These calculated values have been blurred a little, so none is exact.

The approximate r2SCAN meta-GGA value of the segregation energy (from the interior of GaAs) for Sb in place of As at the interface of Al0.25Ga0.75As on GaAs(001) (0.78×10¹⁴ per cm²) is about 0.0 eV.
With exchange and correlation described by approximate PBE0, the binding energy (positive if they attract) (Si_Hf(-2) + W_Hf(-1) → Si_Hf–W_Hf(-3)) for a Si-on-Hf substitution paired with a W-on-Hf substitution in monoclinic hafnium dioxide (remark: some electrons of Si_Hf–W_Hf(-3) may be the host's own; some electrons of Si_Hf(-2) may be the host's own) is -0.8 eV.
Evaluating the valence offset (film less substrate) for Sr3SiO5(101) on top of Cs2PtCl6(111) with approximate r2SCAN+rVV10 with HSE06 band edges gives 1.8 eV.
The approximate r2SCAN+rVV10 with HSE06 band edges functional places the electron barrier for Fm-3m TiC(100) on Fm-3m PbTe(100) (remark: this method failed a lab check: a barrier's change between two metals on one substrate) at about -0.30 eV.
